Machine-learning estimates, not calculations

When the Sc$_{Si}$–Y$_{Ge}$ center in zinc blende SiGe (F$\bar{4}$3m) (an ordered alloy) is calculated with ML-predicted HSE06 hybrid DFT (remark: shallow levels aren't counted), the transition level above valence band (0/-1) is 0.57 eV.

When the Si$_{O}$–Sn$_{Cu}$ center in cuprite (copper(I) oxide) is calculated with estimated HSE06 hybrid DFT (remark: shallow levels aren't counted), the transition level above valence band (0/-1) is 1.92 eV.

We ran ML-HSE06 hybrid DFT on the Sn$_{Si}$–V$_{O}$ center in low quartz (silica) (remark: shallow levels aren't counted) and found that its transition level above valence band (+2/0) is 2.13 eV.

When the La$_{B}$–Lu$_{B}$ center in c-boron arsenide is calculated with estimated HSE06 hybrid DFT, the binding energy (positive if they attract) (La_B(0) + Lu_B(0) → La_B–Lu_B(0)) is 0.03 eV.

When the Zn$_{Ga}$–Ni$_{i}$ center in CuAu-type InGaAs$_2$ (an ordered alloy) is calculated with ML-HSE06 hybrid DFT, the binding energy (positive if they attract) (between neutral defects) is 0.64 eV.

When the Ag$_{Si}$–Ga$_{Si}$ center in diamond cubic silicon is calculated with ML-HSE06 hybrid DFT, the binding energy (positive if they attract) (Ag_Si(0) + Ga_Si(-1) → Ag_Si–Ga_Si(-1)) is 0.67 eV.

We ran ML-HSE06 hybrid DFT on the Hf$_{Y}$–Mo$_{Y}$ center in C-type yttria (remark: shallow levels aren't counted) and found that its transition level below conduction band (0/-1) is 0.61 eV.

When the La$_{Hf}$–Li$_{i}$ center in o-hafnia (Pca2$_1$) is calculated with ML-HSE06 hybrid DFT (remark: shallow levels aren't counted), the transition level above valence band (+1/0) is 0.61 eV.

We ran estimated HSE06 hybrid DFT on the As$_{Zr}$–Co$_{i}$ center in baddeleyite (zirconium dioxide) and found that its binding energy (positive if they attract) (As_Zr(-3) + Co_i(0) → As_Zr–Co_i(-3)) is 1.22 eV.

We ran ML-r2SCAN meta-GGA on vacancy-assisted diffusion of substitutional N on S sites in zinc blende ZnS (1- charge state) and found that its migration barrier is 2.61 eV.

When Be on Ca's site next to La on Ca's site in CaF2 (Fm-3m) is calculated with ML-predicted HSE06 hybrid DFT (remark: shallow levels aren't counted), the transition level above valence band (+1/0) is 8.24 eV.

We ran ML-HSE06 hybrid DFT on the As$_{C}$–Li$_{i}$ center in carbon (C) (Fd$\bar{3}$m) (remark: shallow levels aren't counted) and found that its transition level above valence band (+1/0) is 2.81 eV.

We ran ML-HSE06 hybrid DFT on the K$_{Mo}$–Sn$_{Mo}$ center in 2H-molybdenum disulphide (P6$_3$/mmc) and found that its binding energy (positive if they attract) (Fermi level at the conduction band's bottom) is -1 eV.

When Lu on Si's site next to P on Si's site in β-Si3N4 (P63/m) is calculated with ML-predicted HSE06 hybrid DFT (remark: shallow levels aren't counted), the transition level above valence band (+1/0) is 0.39 eV.

We ran estimated HSE06 hybrid DFT on the Sb$_{Sc}$–Cu$_{i}$ center in cubic scandia (remark: shallow levels aren't counted) and found that its transition level above valence band (+1/-1) is 4.69 eV.

We ran ML-predicted HSE06 hybrid DFT on the Be$_{In}$–Mg$_{In}$ center in bixbyite indium(III) oxide and found that its binding energy (positive if they attract) (Be_In(+1) + Mg_In(+1) → Be_In–Mg_In(+2)) is 0.83 eV.

We ran ML-HSE06 hybrid DFT on the Be$_{B}$–Na$_{B}$ center in h-boron nitride (P6$_3$/mmc) and found that its binding energy (positive if they attract) (Fermi level at the valence band's top) is 2.05 eV.

We ran ML-estimated HSE06 hybrid DFT on the Al$_{W}$–Mo$_{W}$ center in 2H-tungsten diselenide (P6$_3$/mmc) and found that its binding energy (positive if they attract) (between neutral defects) is -0.03 eV.

We ran surrogate HSE06 hybrid DFT on the B$_{Ge}$–Sb$_{Ge}$ center in diamond-cubic germanium and found that its binding energy (positive if they attract) (between neutral defects) is 1.09 eV.

We ran ML-HSE06 hybrid DFT on the complex formed by S replacing Si and a vanadium interstitial in 4H-silicon carbide and found that its binding energy (positive if they attract) (S_Si(+2) + vanadium_i(+1) → S_Si–vanadium_i(+3)) is -0.5 eV.

We ran ML-predicted HSE06 hybrid DFT on the Y$_{Al}$–H$_{i}$ center in sapphire (aluminum oxide) and found that its binding energy (positive if they attract) (Fermi level at the conduction band's bottom) is 0.45 eV.

We ran ML-estimated HSE06 hybrid DFT on N on Sb's site next to interstitial O in zinc-blende GaSb (F-43m) and found that its binding energy (positive if they attract) (between neutral defects) is 0.62 eV.

When the Ga$_{Ge}$–Na$_{Ge}$ center in α-quartz germania is calculated with ML-HSE06 hybrid DFT, the binding energy (positive if they attract) (Ga_Ge(0) + Na_Ge(+1) → Ga_Ge–Na_Ge(+1)) is 1.84 eV.

We ran surrogate HSE06 hybrid DFT on the Al$_{Hf}$–C$_{O}$ center in hafnon (hafnium silicate) and found that its binding energy (positive if they attract) (Al_Hf(-1) + C_O(+4) → Al_Hf–C_O(+3)) is 3.54 eV.

When the P$_{O}$–V$_{O}$ center in anatase titanium dioxide (I4$_1$/amd) is calculated with surrogate HSE06 hybrid DFT, the binding energy (positive if they attract) (Fermi level at mid-gap) is -0.27 eV.

When the C$_{Mg}$–C$_{i}$ center in rock salt magnesium oxide is calculated with ML-HSE06 hybrid DFT, the binding energy (positive if they attract) (C_Mg(+2) + C_i(0) → C_Mg–C_i(+2)) is 4.09 eV.

We ran ML-estimated r2SCAN meta-GGA on migration of the Co interstitial in wurtzite gallium nitride (neutral charge state) and found that its migration barrier is 0.74 eV.

We ran ML-predicted HSE06 hybrid DFT on the V$_{O}$–Cu$_{i}$ center in disilicon dinitride oxide (Si$_2$N$_2$O) (Cmc2$_1$) (remark: shallow levels aren't counted) and found that its transition level above valence band (+2/+1) is 0.5 eV.

We ran ML-predicted HSE06 hybrid DFT on the H$_{i}$–Li$_{i}$ center in alpha-tin monoxide (P4/nmm) and found that its binding energy (positive if they attract) (H_i(+1) + Li_i(+1) → H_i–Li_i(+2)) is -0.03 eV.

We ran ML-HSE06 hybrid DFT on the Ta$_{Ga}$–H$_{i}$ center in β-gallium(III) oxide (C2/m) and found that its binding energy (positive if they attract) (Fermi level at the host's own trapped hole's level) is -0.69 eV.

When Ge on Hf's site next to a vacancy of O in HfZrO4 (Pc) (an ordered alloy) is calculated with surrogate HSE06 hybrid DFT, the binding energy (positive if they attract) (Ge_Hf(-1) + v_O(0) → Ge_Hf–v_O(-1)) is 1.72 eV.

When the As$_{Ga}$–Be$_{i}$ center in zinc blende gallium arsenide is calculated with ML-predicted HSE06 hybrid DFT, the binding energy (positive if they attract) (As_Ga(0) + Be_i(0) → As_Ga–Be_i(0)) is 1.14 eV.